A fitted model's guesses for possibly hypothetical materials:

ML-r2SCAN+rVV10 with HSE06 band edges run on Fm-3m ThN(100) on P63mc GaN(10-10) (remark: this method failed a lab check) finished: hole barrier = 2.32 eV
ML-r2SCAN+rVV10 with HSE06 band edges run on cubic SrTe (100) covered by cubic ThN (100) (remark: this method failed a lab check) finished: hole barrier = 2.19 eV
ML-r2SCAN+rVV10 with HSE06 band edges run on Fm-3m Ag(100) on R-3 CaMgC2O6(21-34) (remark: this method failed a lab check) finished: hole barrier = 4.43 eV
ML-r2SCAN+rVV10 with HSE06 band edges run on orthorhombic Ag3PS4 (010) covered by hexagonal Pd2Ge (10-10) (remark: this method failed a lab check) finished: hole barrier = 1.03 eV
ML-r2SCAN+rVV10 with HSE06 band edges run on tetragonal BiOCl (001) covered by bcc V (100) (remark: this method failed a lab check) finished: hole barrier = 3.54 eV
ML-r2SCAN+rVV10 with HSE06 band edges run on half-Heusler LiAlSi (110) covered by hexagonal Ru (0001) (remark: this method failed a lab check) finished: hole barrier = 0.35 eV
ML-r2SCAN+rVV10 with HSE06 band edges run on tetragonal TeO2 (110) covered by fcc Al (111) (remark: this method failed a lab check) finished: hole barrier = 2.51 eV
ML-r2SCAN+rVV10 with HSE06 band edges run on monoclinic Gd3BiO3 (20-1) covered by cubic MgAu (111) (remark: this method failed a lab check; 4f levels left out) finished: hole barrier = -0.30 eV
ML-r2SCAN+rVV10 with HSE06 band edges run on rhombohedral CaPdF6 (01-12) covered by fcc Rh (110) (remark: this method failed a lab check) finished: hole barrier = 3.63 eV
ML-r2SCAN+rVV10 with HSE06 band edges run on monoclinic Ga4GeO8 (20-1) covered by tetragonal MnPd (001) (remark: this method failed a lab check) finished: hole barrier = 3.93 eV
ML-r2SCAN+rVV10 with HSE06 band edges run on cubic KCl (100) covered by cubic YSe (100) (remark: this method failed a lab check) finished: hole barrier = 5.79 eV
ML-r2SCAN+rVV10 with HSE06 band edges run on cubic MgSe2 (100) covered by C15 ScNi2 (100) (remark: this method failed a lab check) finished: hole barrier = 1.52 eV
ML-r2SCAN+rVV10 with HSE06 band edges run on orthorhombic MgGeN2 (010) covered by tetragonal Sr2Nb5O9 (001) (remark: this method failed a lab check) finished: hole barrier = 2.78 eV
ML-r2SCAN+rVV10 with HSE06 band edges run on orthorhombic LaScO3 (100) covered by trigonal TiSe2 (0001) (remark: this method failed a lab check) finished: hole barrier = 1.68 eV
ML-r2SCAN+rVV10 with HSE06 band edges run on orthorhombic Bi2SiO5 (100) covered by α-Pt2Si (100) (remark: this method failed a lab check) finished: hole barrier = 2.62 eV
ML-r2SCAN+rVV10 with HSE06 band edges run on Fm-3m Ir(100) on Pmc21 AlGaN2(010) [wurtzite (10-10)], fit 2 (remark: this method failed a lab check) finished: hole barrier = 2.04 eV
ML-r2SCAN+rVV10 with HSE06 band edges run on Pmmn Ag3Sn(100) on I222 Ag2BaSnS4(010), fit 2 (remark: this method failed a lab check) finished: hole barrier = 0.52 eV
ML-r2SCAN+rVV10 with HSE06 band edges run on X1-La2SiO5 (010) covered by tetragonal Pt3Ge (101) (remark: this method failed a lab check) finished: hole barrier = 2.86 eV
ML-r2SCAN+rVV10 with HSE06 band edges run on orthorhombic Ba3P4 (010) covered by hexagonal Hf (0001) (remark: this method failed a lab check) finished: hole barrier = 0.67 eV
ML-r2SCAN+rVV10 with HSE06 band edges run on orthorhombic AlO2H (100) covered by 1T-PdTe2 (0001), fit 2 (remark: this method failed a lab check) finished: hole barrier = 3.38 eV
ML-r2SCAN+rVV10 with HSE06 band edges run on R-3m LiPb(11-20) on R-3m NaTlO2(10-14) (remark: this method failed a lab check) finished: hole barrier = 2.28 eV
ML-r2SCAN+rVV10 with HSE06 band edges run on Fm-3m Al(110) on P21/c SrNb2O6(010), fit 4 (remark: this method failed a lab check) finished: hole barrier = 4.29 eV
ML-r2SCAN+rVV10 with HSE06 band edges run on Pm-3m TaIr3(100) on F-43m BAs(110) (remark: this method failed a lab check) finished: hole barrier = 0.42 eV
ML-r2SCAN+rVV10 with HSE06 band edges run on Fm-3m TiN(100) on I41/amd HfSiO4(101) (remark: this method failed a lab check) finished: hole barrier = 4.44 eV